Values estimated by a neural network (not first-principles results)

We ran ML-r2SCAN+rVV10 on melt-quenched amorphous SiO$_{2}$-Li$_{2}$O-ZrO$_{2}$ (molar ratio 73.9:21.2:4.8) (remark: a learned potential made the glass) and found that its formation energy is -2.9 eV/atom.